compound; theory; remark; work of separation with slabs frozen at the interface geometry [J/m2]
crystalline Ru3Ti/a-ZrO2 interface; ML-r²SCAN; a learned potential made the glass; 3.15
CuNi/a-Al2O3 interface; ML-r²SCAN; a learned potential made the glass; 1.27
crystalline OsRu/a-Al2O3 interface, with 7 interfacial O atoms per nm²; ML-r²SCAN; a learned potential made the glass; 1.22
Ag3Zr on amorphous ZrO2; ML-r²SCAN; a learned potential made the glass; 1.70
NiTa/a-HfO2 interface; ML-r²SCAN; a learned potential made the glass; 3.00
Co3W/a-ZrO2 interface; ML-r²SCAN; a learned potential made the glass; 2.37
crystalline HfAlC2/a-Al2O3 interface; ML-r²SCAN; a learned potential made the glass; 2.94
Sb3Ru on amorphous Al2O3; ML-r²SCAN; a learned potential made the glass; 0.16
largely disordered La/a-Al2O3 interface; ML-r²SCAN; a learned potential made the glass; 3.67
crystalline Os/a-HfSiO4 interface; ML-r²SCAN; a learned potential made the glass; 0.84
Tc3Ru/a-ZrO2 interface; ML-r²SCAN; a learned potential made the glass; 2.60
RuSc/a-HfO2 interface, with 2 interfacial O atoms per nm²; ML-r²SCAN; a learned potential made the glass; 4.02